{"compound": "ScMo2N4", "space_group": "P63/mmc", "system": "(10-10) surface", "method": "ML-DFT (r2SCAN)", "vacuum work function [eV]": 4.18}
{"compound": "orthorhombic C4H8AgNO2S(001) surface", "space_group": "P212121, orthorhombic", "method": "ML-r2SCAN+rVV10", "IP [eV]": 5.28}
{"compound": "Ge(AsO4)F", "space_group": "Pnma", "method": "ML-DFT (r2SCAN)", "remark": "without LO-TO splitting", "maximum zone-center phonon frequency (no LO-TO splitting) [cm^-1]": 1002}
{"compound": "orthorhombic La2NiCu", "space_group": "Amm2, orthorhombic", "method": "ML-DFT (r2SCAN)", "free-carrier plasma frequency [eV]": 4.07}
{"compound": "cubic Y4RhAl12", "space_group": "Im-3m, cubic", "method": "ML-DFT (r2SCAN)", "free-carrier plasma frequency [eV]": 3.45}
{"compound": "tetragonal Ti12CuZn3", "space_group": "P4/mmm, tetragonal", "method": "ML-DFT (r2SCAN)", "E_form [eV atom⁻¹]": -0.08}
{"compound": "Se-Te-As-Si glass (34 at.% Te, 16 at.% As and 9 at.% Si, balance Se)", "method": "an ML model of a learned potential", "mass per unit volume [g/cc]": 4.52}
{"compound": "a-SiO2/a-HfO2 heterostructure with a ternary oxide interlayer of 50 cation% Eu and 50 cation% Ho", "method": "ML-DFT (r2SCAN)", "remark": "a learned potential made the glass; this method failed a lab check; the HfO2 is largely crystalline", "V_t shift [V]": -0.395}
{"compound": "tetragonal MgF2", "space_group": "P42/mnm, tetragonal", "system": "neutral point defect v_F, fluorine-rich environment", "method": "ML-r2SCAN+U", "E_form [eV]": 7.52}
{"compound": "orthorhombic BaPb2S3", "space_group": "Pnma, orthorhombic", "method": "ML-DFT (r2SCAN)", "ε_elec from r2SCAN": 7.88}
{"compound": "orthorhombic B3As2P", "space_group": "Imm2, orthorhombic", "method": "ML-DFT (r2SCAN)", "rigidity modulus [GPa]": 150}
{"compound": "amorphous Si21Sb13Se39S27", "method": "ML-hybrid DFT (HSE06)", "remark": "a learned potential made the glass", "estimated band gap excluding tail states [eV]": 2.76}